Values estimated by a neural network for materials that may not exist (not first-principles results):

We ran ML-r²SCAN+U+rVV10 on BTe2O4·2H2O (space group C2/c) and found that its predicted band gap is 3.5 eV.

When Ti2Ga3 on 4H-SiC(000-1) is calculated with ML-r²SCAN with HSE06 band edges (remark: this method failed a lab check), the electron barrier is 1.2 eV.

We ran ML-PBEsol on TiNb₄Cu₃ (space group R3̄m, no. 166) and found that its shear modulus is 40 GPa.

We ran ML-r²SCAN+rVV10 on Y₆Ni₂Rh (space group Immm, no. 71) and found that its predicted band gap is 0.0 eV.

When a Ta(Mg) center in LaMg₂TaN₄ (space group Pmn2₁, no. 31) is calculated with ML-r²SCAN with HSE06 band edges (remark: further charges may be stable), the transition level above valence band (+1/0) is 3.2 eV.

We ran ML-r²SCAN with HSE06 band edges on a Zr(Si) center in ordered ZnGe₀.₅Si₀.₅P₂ (space group I4̄, no. 82) (remark: further charges may be stable) and found that its transition level above valence band (0/-1) is 1.7 eV.

When Sr₈ZnAgPt₂Au₇ (space group P4/nbm, no. 125) is calculated with ML-r²SCAN, the shear modulus is 20 GPa.

We ran ML-r²SCAN on CdAl deposited on a-ZrO₂ (remark: a learned potential made the glass; this method failed a lab check) and found that its effective work function is 3.6 eV.